## a-Si$_{0.53}$Y$_{0.47}$O$_{x}$N$_{y}$ (N/(N+O) = 0.28)
an ML model of a learned potential results
mass density (ρ): 4.01 g/cm3

## SnS monolayer contacted by Ti(0001)
ML-r2SCAN+rVV10 with HSE06 band edges results
remark: this method failed a lab check
barrier height Φ$_{Bn}$: 1.06 eV

## Be3As2 (space group P42/nmc)
ML-r2SCAN+rVV10 results
estimated electronic band gap: 0.83 eV

## Y$_{3}$Ta$_{3}$RuB$_{4}$PtRh$_{6}$ (space group Pmm2), (0 1 0) face
ML-DFT-r2SCAN results
work function: 3.84 eV

## Tl2SiS3 (space group P-1), Pb on Tl's site
ML-DFT-HSE06 results
remark: further charges may be stable
(0/−1) charge transition level above the VBM: 2.37 eV

## Ba$_{3}$MgGe$_{2}$O$_{8}$ (space group Fd-3)
ML-DFT-r2SCAN results
estimated electronic band gap: 4.58 eV

## Ba$_{7}$Sr$_{16}$CuCl$_{48}$ (space group P-1)
ML-r2SCAN0 results
formation energy per atom: -2.80 eV atom⁻¹

## Dy$_{3}$Y$_{4}$Ga$_{12}$Cu$_{11}$ (space group P6/mmm)
ML-DFT-r2SCAN results
bare plasma frequency ω$_{pl}$: 3.75 eV